Predictions of a model fitted to DFT for known or invented materials

We ran ML-r2SCAN on CaCdAsPF10 (P21/c) (at 300 K) and found that its 50% quantile of the κL-weighted phonon frequency distribution is 36 cm⁻¹.

We ran ML-r2SCAN+rVV10 on monoclinic C17H10N4O5 (P21) and found that its predicted Eg^dir is 2.0 eV.